Neither calculated nor measured, every value below is a machine-learned model's estimate of what the named method would find. Some random noise has been added.

In surrogate hybrid DFT (HSE06), the complex binding energy for neutral pair from neutral constituents (positive means attraction) associated with a P-on-Ge substitution next to interstitial F in zinc-blende SiGe (ordered alloy) is 1.8 eV.
With the surrogate hybrid DFT (HSE06) functional, the pairing energy (isolated defects minus complex) for neutral pair from neutral constituents for a Fe-on-Ge substitution paired with a Nb-on-Si substitution in zinc-blende Si0.5Ge0.5 (chemically ordered alloy) works out to about 2.6 eV.
With surrogate hybrid DFT (HSE06), the pair binding energy for neutral pair from neutral constituents (positive = bound) for Ti at a substitutional site next to Ni at a substitutional site in Si-I is 1.6 eV.
System: the F_O–W_In complex in IGZO (InGaZnO4) (P2/m, alloy in an ordered configuration); functional: surrogate hybrid DFT (HSE06); binding energy (positive if they attract) (between neutral defects): -0.16 eV.
Within surrogate hybrid DFT (HSE06), the interstitial trapping energy for the vacancy-dopant cluster SeV in α-Ge after capturing an interstitial W atom (remark: all defects neutral) comes to 2.58 eV.
For the binding energy (positive if they attract) (between neutral defects) for lithium incorporated on the germanium sublattice paired with manganese incorporated on the germanium sublattice in zinc-blende Si₀.₅Ge₀.₅ (ordered alloy phase), the surrogate hybrid DFT (HSE06) value is 0.8 eV.
Note that the surrogate hybrid DFT (HSE06) complex binding energy for neutral defects (energy cost of separating the pair) for Al on Si's site next to Nb on Si's site in diamond cubic Si (Fd-3m) is about 0.84 eV.
The surrogate DFT (r2SCAN) result for the work of separation after relaxation of TiN(001) on Hf-terminated SrHfO₃(101) (orthorhombic perovskite type) with 0.50 ML of C between them (remark: not checked against measurements) is 0.7 J m⁻².
Result for a single Hf interstitial in the interfacial region of PtSn (relaxed from COD 1539840)/Si(111) (remark: an idealized interface), surrogate DFT (r2SCAN) level, segregation energy per atom (most stable interface position minus a position inside the semiconductor): -2.6 eV.
